Estimated by a model fitted to DFT

Ta-ended TaN(10−11) (tungsten carbide structure) with a Sc(0001) overlayer; ML-r2SCAN+rVV10 (remark: this method has passed no lab check, and failed one on pairs that react); work of separation: 3.71 J m⁻²
film of cubic LaNi2(110) on rhombohedral KSmS2(10-14); ML-r2SCAN+rVV10 (remark: this method failed a lab check: work of separation); work of separation: 1.25 J m⁻²
film of orthorhombic Zr2Se(010) on orthorhombic Pd7Se4(110); ML-r2SCAN+rVV10; work of separation: 3.18 J m⁻²
film of cubic PdCu3(110) on hexagonal ZnO(11-20); ML-r2SCAN+rVV10 (remark: this method failed a lab check: work of separation); work of separation: 1.65 J m⁻²
Pbcn FeAl3Si2(001) on Fm-3m GeTe(110); ML-r2SCAN+rVV10 (remark: this method failed a lab check: work of separation); work of separation: 1.56 J m⁻²
film of cubic NbC(100) on hexagonal PbI2(0001); ML-r2SCAN+rVV10 (remark: this method failed a lab check: work of separation); work of separation: 0.42 J m⁻²
Pnma Ru2Si(001) on I4/mcm Co2B(101); ML-r2SCAN+rVV10; work of separation: 4.12 J m⁻²
P-3m1 HfS2(0001) on P63/mmc WS2(0001); ML-r2SCAN+rVV10; work of separation: 0.28 J m⁻²